## In5Bi2Te3Pt [I4/mcm]
ML-DFT-HSE06 results
estimated band gap: 0.00 eV

## Ti3Sn7O20 [Cmmm], Cr dopant on a Sn site
ML-r2SCAN with HSE06 band edges results
remark: further charges may be stable
transition level above valence band (0/-1): 1.71 eV

## ZnInHfN3 [Cmc21]
ML-DFT-r2SCAN results
mean linear thermal expansion at 300 K: 4.9 ppm/K

## Mg2Sn3O8 [P4332], (311) surface
ML-DFT-r2SCAN results
surface energy: 1.33 J/m²

## cadmium telluride/CdSTe (68.75% Te), strained to MgS0.3125Te0.6875 (001)
ML-HSE06 + spin-orbit coupling results
remark: this method failed a lab check
electron barrier from the first layer into the second: -0.37 eV

## SnBe35(CN2)36 [I-42m]
ML-DFT-HSE06 results
estimated band gap: 4.30 eV

## film of CoGa on β-Ga2O3(-201)
ML-DFT-r2SCAN results
interface energy: 1.14 J/m²

## Sn4Se7 [P2221]
ML-DFT-HSE06 results
electronic permittivity: 9.2

## Cu2H9C10N8 [P4/nnc]
ML-r2SCAN+rVV10 results
hole mass: 8.9 m_e

## NiAl(110) on Sb2O3(100) (valentinite structure)
ML-r2SCAN+rVV10 with HSE06 band edges results
electron barrier: 1.14 eV

## CsAgBiCl6 [C2]
ML-r2SCAN+rVV10 results
mean electron effective mass: 17.8 electron masses

## Al7CdPSe4S6 [P3m1]
ML-r2SCAN+rVV10 results
formation energy: -1.03 eV per atom

## Ba2ZrTa7Mo2 [R-3m]
ML-DFT-r2SCAN results
plasma frequency: 3.25 eV

## P6/mmm YB2(10-10) on R-3m GeSb2Te4(0001)
ML-r2SCAN+rVV10 with HSE06 band edges results
remark: this method failed a lab check
electron barrier: 0.23 eV

## AgH36AuC32Cl2O2 [P21]
ML-r2SCAN+rVV10 results
formation energy: -0.09 eV per atom

## (WO3)0.601(B2O3)0.156(BaO)0.243 glass
ML-r2SCAN+rVV10 results
remark: a learned potential made the glass
density: 5.15 g/cm³